{"formula": "Y5RhIr4", "sg": "P4/mmm", "xc": "ML-r2SCAN", "estimated band gap [eV]": 0.00}
{"formula": "Fe5(BO3)3F", "sg": "Cm, no. 8", "case": "Fe vacancy (v_Fe) diffusion, ion charge: 2, path: the easiest", "xc": "ML-HSE06 on a learned potential's paths", "migration barrier [eV]": 0.94}
{"formula": "shcherbinaite-type V2O5(001)/Ir(111) interface", "xc": "ML-r2SCAN+rVV10 with HSE06 band edges", "electron barrier [eV]": 0.47}
{"formula": "SrAu2V4O12", "sg": "P4/nbm, no. 125", "case": "Au/Sr site exchange, charge: 0", "xc": "ML-r2SCAN", "energy to exchange two nearby atoms [eV]": 2.08}